Neural-network predictions for materials that may not exist (not simulated directly):

When Ag<sub>3</sub>ZnGa<sub>2</sub> in Pmmn is calculated with ML-DFT (r2SCAN), the imaginary part of the interband dielectric function at 2 eV is 23.3. We ran ML-DFT (r2SCAN) on Ba2CoRuGa6 in Imm2 and found that its imaginary part of the interband dielectric function at 2 eV is 19.4.